compound  space group  theory  predicted volume deformation potential of the minimum direct band gap [eV]
CaTeSe3  No. 4  ML-r2SCAN meta-GGA  3.15
AgIn2PTe2  No. 119  ML-r2SCAN meta-GGA  -3.35
O9H10N2Se  P-1  ML-r²SCAN+rVV10  -1.18
La5AgSe8  No. 82  ML-r2SCAN meta-GGA  1.04
ordered MgGe0.5Si0.5As2  No. 82  ML-r²SCAN+rVV10  -1.53
BePdP2O7  No. 173  ML-r²SCAN+U  -0.34
C5H7BClBrO2  No. 7  ML-r²SCAN+rVV10  1.13
ordered Zn0.5Cd0.5MoIrO6  No. 2  ML-r²SCAN+rVV10  0.76